ScFe4Ge6 (1 0 0) (I-42m)
functional: ML-r2SCAN
vacuum work function: 4.43 eV

VNiPd (0 0 1) (C2/m)
functional: ML-r2SCAN+rVV10
vacuum work function: 4.80 eV

Y3LaN (1 1 0) (Pm-3m)
functional: ML-r2SCAN+rVV10
vacuum work function: 2.96 eV

Sn3SbAs (10-13) (P-3m1)
functional: ML-r2SCAN
vacuum work function: 4.35 eV

Sc6Ta3C8 (2-1-12) (P-31m)
functional: ML-r2SCAN
vacuum work function: 3.85 eV

Ta3Ga2N (3 1 0) (P4_132)
functional: ML-r2SCAN+rVV10
vacuum work function: 4.11 eV

MgZrBi (0 0 1) (P4/nmm)
functional: ML-r2SCAN
vacuum work function: 3.76 eV

Al3B8 (0 0 1) (Pmmm)
functional: ML-r2SCAN
vacuum work function: 4.48 eV